# Output of a DFT surrogate (not calculations)

ML-r2SCAN run on Ga2Mg3Pd6 (P1) finished: energy of cohesion = 3.9 eV atom⁻¹
ML-r2SCAN run on Hf4Mo9Ta10V3 (P1) finished: energy of cohesion = 6.7 eV atom⁻¹
ML-r2SCAN run on YTh4ZnCN (Pmmm) finished: energy of cohesion = 5.8 eV atom⁻¹
ML-r2SCAN+rVV10 run on GaHg10In4K5Te20 (Pmn21) finished: energy of cohesion = 2.4 eV atom⁻¹
ML-r2SCAN run on Al3AuCu12 (P4/mmm) finished: energy of cohesion = 4.0 eV atom⁻¹
ML-r2SCAN run on BaCd4O19ThZr6 (P21) finished: energy of cohesion = 6.3 eV atom⁻¹
ML-r2SCAN run on Bi7Ca2InRh31 (P2/m) finished: energy of cohesion = 4.8 eV atom⁻¹
ML-r2SCAN run on GeTi2W (P4/mmm) finished: energy of cohesion = 5.7 eV atom⁻¹
ML-r2SCAN+rVV10 run on CaCuSe3Y (P21/m) finished: energy of cohesion = 4.9 eV atom⁻¹
ML-r2SCAN run on InMgSn (P21/c) finished: energy of cohesion = 2.5 eV atom⁻¹
ML-r2SCAN run on AlO6PPa (P312) finished: energy of cohesion = 6.5 eV atom⁻¹
ML-r2SCAN run on Sc5Sn3Si (P63/mcm) finished: energy of cohesion = 4.6 eV atom⁻¹
ML-r2SCAN run on KNi3S9Ta (P3) finished: energy of cohesion = 4.2 eV atom⁻¹
ML-r2SCAN run on MgPdPtZn (I-4m2) finished: energy of cohesion = 4.0 eV atom⁻¹
ML-r2SCAN run on IrO6Sr2Zn (P21/c) finished: energy of cohesion = 5.0 eV atom⁻¹
ML-r2SCAN+rVV10 run on Sc4Cl2SbS (P2/m) finished: energy of cohesion = 4.9 eV atom⁻¹